Surrogate-model predictions for real and hypothetical materials (not first-principles results).

Tl2Se2O5 (space group P1) was studied in ML-PBE0, where its predicted bandgap equals 4.62 eV.

SrPbS3 (space group Pnma) was studied in ML-DFT-HSE06, where its predicted bandgap equals 0.78 eV.

Within ML-DFT-HSE06, potassium trithiostannate (space group R3) is found to have a predicted bandgap of 3.26 eV.

Within ML-DFT-HSE06, Ti6GaTe6Se3 (space group P-62m) is found to have a predicted bandgap of 0.00 eV.